Estimates, from a fitted model

Columns: ML-estimated characteristic Debye temperature [K]; ML-estimated melting point T_m [K]; ML-estimated formation enthalpy [eV per atom]
CuIr$_2$Te$_{3.9}$S$_{0.1}$ = 160, 1200, -0.27
Rb$_4$ZnAs$_2$ = 144, 920, -0.53
Ru$_3$Pb$_2$I$_{13}$ = 108, 640, -0.32
CPrRe$_2$Sn = 256, 2000, -0.29
LaPtBi$_2$ = 171, 1400, -0.85
O$_{0.06}$Ta$_{0.94}$ = 253, 2700, -0.21
Pt$_2$Sn = 222, 1500, -0.45
HfSnF$_2$ (#225) = 244, 1300, -2.32